Machine-learning estimates (not first-principles results):

With ML-r2SCAN+rVV10, we obtain for Tl5Pb3Br11 (space group Aem2) a hole eff. mass of 0.96 m₀.
With ML-r2SCAN+rVV10, we obtain for KTl3Pb2Br12 (space group P-1) a hole eff. mass of 2.99 m₀.
Calculations on CsCuNpTe3 (space group Cmcm) with ML-r2SCAN+rVV10 yield a hole eff. mass of 1.20 m₀.
Calculations on MoAs2O7 (space group C2/m) with ML-r2SCAN+U yield a hole eff. mass of 5.2 m₀.